| formula | space group | functional | spin polarization at the Fermi level [%] |
|---|---|---|---|
| Mn2Co3Ga | P63/mmc | ML-r²SCAN | -29 |
| CaZnNiP2 | I-4m2 | ML-r²SCAN | -3 |